# Approximate values from a learned model for known or invented materials (not simulated directly)

ML-r2SCAN+rVV10 gives HgCa2I6 (P21/c) an ε(0) of 9.2.
ML-r2SCAN gives Be4Ga8SiGe3N16 (Pccm) an ε(0) of 9.9.
ML-r2SCAN and r2SCAN+rVV10 gives Mg3Cs2Te4 (Ibam) an ε(0) of 8.2.
ML-r2SCAN and HSE06 gives Gd4O5 (Iba2) an ε(0) of 17.8.
ML-r2SCAN predicts that LuScW2N6 (P-4) has an ε(0) of 23.6.
ML-r2SCAN predicts that LuBeH5 (I-4) has an ε(0) of 13.1.
ML-r2SCAN gives Sn2Ni2TaY (Pmn21) an ε(0) of 25.2.
ML-r2SCAN and HSE06 predicts that YAgS2O8 (R-3) has an ε(0) of 11.6.
ML-r2SCAN+U and HSE06 predicts that Pu2La2O7 (Fd-3m) has an ε(0) of 21.3.
ML-r2SCAN and r2SCAN+rVV10 gives Al7Na7Ge8Te14S8 (Cm) an ε(0) of 18.3.
ML-r2SCAN+U and PBEsol+U gives Sr3SiVO7 (I4mm) an ε(0) of 24.1.
ML-r2SCANh predicts that Ga2BeSiN4 (Pna21) has an ε(0) of 9.0.
ML-r2SCAN gives Ga2Al3F15 (Pc) an ε(0) of 5.31.
ML-r2SCAN gives ZrYAsS5 (P21/c) an ε(0) of 15.5.
ML-r2SCAN predicts that Ta3Ho2O8S2 (Pnnm) has an ε(0) of 18.5.
ML-r2SCAN+U+rVV10 and HSE06 predicts that MnNaK3Br6 (R-3c) has an ε(0) of 6.15.
ML-r2SCAN+U and PBEsol+U gives Bi12HfO20 (C2) an ε(0) of 44.8.
ML-r2SCAN+rVV10, with PBEsol+U's ε∞ gives AcCeTl2S4 (P2/m) an ε(0) of 19.5.
ML-r2SCAN gives BaZn2P2O8 (P21/c) an ε(0) of 7.0.
ML-r2SCAN and r2SCAN+rVV10 gives Ca12Sr4Ba4S15O5 (I4/mmm) an ε(0) of 13.8.
ML-r2SCAN and HSE06 predicts that VSrTlO5 (C2/c) has an ε(0) of 16.9.
ML-r2SCAN+rVV10 predicts that GdGe39PSe8S31 (P1) has an ε(0) of 19.7.
ML-r2SCAN predicts that scheelite-type ZnCaF4 has an ε(0) of 12.4.
ML-r2SCAN+U and HSE06 predicts that K3DySb2O6 (P-3m1) has an ε(0) of 9.0.